Estimates for ideal, clean interfaces

cubic Sc₄C₃(110) with a cubic YRh₂(100) overlayer by estimated r²SCAN+rVV10 (remark: this method failed a lab check: work of separation) → work of separation 2.92 J/m²
cubic RuTe₂(100) with a cubic RuAl(100) overlayer by estimated r²SCAN+rVV10 (remark: this method failed a lab check: work of separation) → work of separation 3.08 J/m²
Im-3m Ir3Ge7(100) on Pnnm FeAs2(101) by estimated r²SCAN+rVV10 (remark: this method failed a lab check: work of separation) → work of separation 2.2 J/m²
Pnnm CuSe2(101) on Pnnm PtGe2(010) by estimated r²SCAN+rVV10 → work of separation 1.15 J/m²